{"compound": "Cr₈Mg₃Ga₄RhF₂₈", "space_group": "P1, #1", "method": "ML-DFT-r2SCAN", "volume [Å³/atom]": 14.4}
{"compound": "Cu₂Ti₄O₉F₂", "space_group": "C2/m, #12", "method": "ML-DFT-r2SCAN", "electron Frohlich coupling": 4.8}
{"compound": "Th₂Pd₄RhSi₃", "space_group": "P-4m2, #115", "method": "ML-DFT-r2SCAN", "lowest plasma frequency [eV]": 2.60}
{"compound": "SmLu₆Al₉O₂₄", "space_group": "Pbam, #55", "method": "ML-DFT-r2SCAN", "cohesive energy [eV/atom]": 6.86}
{"compound": "K₄ZnAs₂", "space_group": "R-3m, #166", "method": "ML-r2SCAN+rVV10 and r2SCAN", "electron Frohlich coupling": 1.30}
{"compound": "Sc₄TiAu₅", "space_group": "P4/mmm, #123", "method": "ML-DFT-r2SCAN", "width of hyperbolic range [eV]": 0.000}
{"compound": "NiInGa", "space_group": "P4₂/mmc, #131", "method": "ML-DFT-r2SCAN", "elastic constant (C12) [GPa]": 57}
{"compound": "Ra₂CoF₆", "space_group": "Cmce, #64", "method": "ML-r2SCAN+U", "minimum lattice thermal conductivity [W/(m K)]": 0.673}
{"compound": "LaMg₂(100) deposited on Mo₃Ga(100)", "method": "ML-r2SCAN+rVV10", "contact potential [eV]": -1.04}
{"compound": "NiInZn₄", "space_group": "F-43m, #216", "method": "ML-DFT-r2SCAN", "states at Fermi level [per eV per atom]": 0.272}
{"compound": "Ti₁₂V₃Co₅Mo₆Rh₁₀", "space_group": "R3m, #160", "method": "ML-DFT-r2SCAN", "unscreened plasma energy of free electrons [eV]": 2.62}
{"compound": "SrNiPd₃O₈", "space_group": "R-3m, #166", "method": "ML-r2SCAN+U", "hole mass (in the ab plane) [m_e]": 3.4}